{"formula": "rubidium palladium plutonium sulfide RbPdPuS₃", "sg": "P2₁/m", "xc": "ML-r2SCAN+rVV10", "speed of sound (longitudinal) [km s⁻¹]": 3.20}
{"formula": "calcium copper nitride CaCuN", "sg": "P4₂/mmc", "case": "temp. 300 K", "xc": "ML-DFT-r2SCAN", "κ-weighted median phonon relaxation time [ps]": 5.3}
{"formula": "Ba₄P₂O", "sg": "R3̄", "xc": "ML-r2SCAN with spin–orbit coupling", "valence-band spin-splitting strength αv [eV Å]": 0.0000}
{"formula": "C₇H₃Br₂N", "sg": "C2/m", "xc": "ML-r2SCAN+rVV10 shifted to the HSE06 gap", "optical constant n at 589 nm": 1.93}